monoclinic lanthanum diarsenide (Cc), O replacing As, at the allowed chemical potentials that minimize its formation energy
functional: ML-r2SCAN with HSE06 band edges
remark: further charges may be stable
formation energy (EF = Eg/2): 1.78 eV

monoclinic NiVO4 (P2/c)
functional: ML-HSE06
high-frequency dielectric constant ε∞: 9.3

monoclinic Mg4NbCeO6 (C2)
functional: ML-r2SCAN+U
electron effective mass m*: 1.51 m₀

tetragonal Na12LiHf2In7Tc (P4/mmm)
functional: ML-r2SCAN+rVV10
heat of formation: -0.05 eV per atom

hexagonal NaNi3S3 (P63/m)
functional: ML-r2SCAN+rVV10, from the Fermi surface
average Drude plasma frequency: 2.34 eV

cubic NiAl (110)/hexagonal AlN (0001)B, coincidence cell 2
functional: ML-r2SCAN+rVV10 with HSE06 band edges
remark: this method failed a lab check
n-type barrier height: 2.60 eV

Fm-3m MgO(100) on Fm-3m Cu(110)
functional: ML-r2SCAN+rVV10
remark: this method failed a lab check
ideal work of separation: 1.04 J/m²

orthorhombic ReOsSi2P (Pbcn)
functional: ML-HSE06
high-frequency dielectric constant ε∞: 16.4